The (100) surface of Tl2PbSnBr2F4 [P21/c] was studied in ML-r²SCAN+rVV10, where its surface energy σ equals 0.24 J m-2.

Within ML-DFT-r2SCAN, the CrGeOI(110) surface [Pmc21, no. 26] is found to have a surface energy σ of 0.12 J m-2.

Within ML-DFT-r2SCAN, the (110) surface of SrPt2Ga4 [P42/mnm] is found to have a surface energy σ of 1.00 J m-2.

Within ML-DFT-r2SCAN, the Ba10Zn4Ag3Au3(211) surface [Im-3m, no. 229] is found to have a surface energy σ of 0.46 J m-2.

Within ML-DFT-r2SCAN, the (111) surface of MgRuSi [F-43m] is found to have a surface energy σ of 0.99 J m-2.

the Mg2SiS4(101) surface [I-42m, no. 121] was studied in ML-DFT-r2SCAN, where its surface energy σ equals 0.50 J m-2.

Within ML-DFT-r2SCAN, the (100) surface of CaHfTiIr2 [I-4m2] is found to have a surface energy σ of 1.62 J m-2.

Within ML-r²SCAN+U, the Ba3Ga2O8(001) surface [C2, no. 5] is found to have a surface energy σ of 0.61 J m-2.

the Ca2PtScO6(010) surface [C2/m, no. 12] was studied in ML-DFT-r2SCAN, where its surface energy σ equals 1.32 J m-2.

the TiWMn4ZnSn(100) surface [P4/mmm, no. 123] was studied in ML-DFT-r2SCAN, where its surface energy σ equals 1.63 J m-2.

the Ta3Si(211) surface [P42/n, no. 86] was studied in ML-DFT-r2SCAN, where its surface energy σ equals 2.77 J m-2.

the LiFeAlH6(11-20) surface [R3, no. 146] was studied in ML-DFT-r2SCAN, where its surface energy σ equals 0.59 J m-2.

Within ML-DFT-r2SCAN, the (0001) surface of Nb3CrS6 [P6322] is found to have a surface energy σ of 0.80 J m-2.

Within ML-DFT-r2SCAN, the Mn4Pt3Zn(010) surface [Pmmm, no. 47] is found to have a surface energy σ of 1.88 J m-2.

Within ML-DFT-r2SCAN, the Al4GeC4(100) surface [Pnma, no. 62] is found to have a surface energy σ of 1.75 J m-2.

Within ML-r²SCAN+rVV10, the Th3Ti4AlC2S4(11-20) surface [P-6m2, no. 187] is found to have a surface energy σ of 1.63 J m-2.